Wherever a method is named below, the value is a machine-learned estimate of what it would give, not a calculation or measurement. Some random noise has been added.

We consider the Pt (111)/ReO$_3$ (110) boundary decorated with hydrogen at an areal density of 4.4 nm^-2 (remark: this method has passed no lab check, and failed one on pairs that react), for which the ML-r2SCAN+rVV10 film-substrate work of separation (including relaxation, with the impurity remaining on the surface where it is more stable) is 0.36 J m⁻².
[ML-r²SCAN] The relaxed work of adhesion for the Sb (0001)-on-NiGe (011) interface carrying aluminum at an areal density of 8.4 nm^-2 (remark: not checked against measurements) is 0.6 J m⁻².
Property: relaxed separation work (lower of the values for leaving the impurity on the film or on the substrate); system: the Au (111)/Sc$_2$O$_3$ (110) junction incorporating zirconium at 1 monolayer coverage (remark: not checked against measurements); ML-r²SCAN value: 1.7 J m⁻².
Turning to Sn (100)/HfN (001) with 2.7 atoms/nm² of fluorine between film and substrate (remark: this method has passed no lab check, and failed one on pairs that react), the ML-r2SCAN+rVV10 relaxed separation work amounts to 0.9 J m⁻².
When CuAu (101) deposited over 1/4 ML of boron on Nb$_2$C (01$\bar{1}$1) (remark: not checked against measurements) is treated with ML-r²SCAN, the interfacial work of separation (both surfaces relaxed, impurity retained by the one that binds it more strongly) is about 3.0 J m⁻².
